Approximate values from a learned model for real and hypothetical materials.

## Ac2Si2O7 in P2_1/c, #14
ML-r²SCAN results
hole mass: 4 m_e

## Ce10H22As4O8 in P1
ML-r2SCAN+rVV10 results
hole mass: 13 m_e